Estimates, from a fitted model

Table. ML-estimated band gap [electronvolts].
LuBi2S4F0.7Cl0.3 (C2/m) = 1.36
Mn(BrO3)2 = 2.60
Lu0.55Ho0.45VO4 = 3.66
Sn0.92Mn0.08O2 = 3.59
NbCrSe2O8 = 2.77
Ag0.5Li0.5AlTe2 = 2.47
RbAs3O8 = 4.14
CrH2O2 = 2.73
Ba2As0.59Sb1.41S5 = 1.80
orthorhombic Gd4SbAlS9 (Aea2) = 2.41
Rb2ZnSe8Ge3 = 2.27
CoCd5O6 = 2.03
Al2Lu0.08V0.92O5 = 2.08
Al2BAs3O12 = 5.76
MgP0.9Ga0.1Te2S = 1.81
Co(NaO)2 = 1.98